Learned estimates of DFT results for real and hypothetical materials:

At the ML-LDA level, BaGaSn3(110) surface (space group I4mm, no. 107) shows an electron work function of 3.75 eV.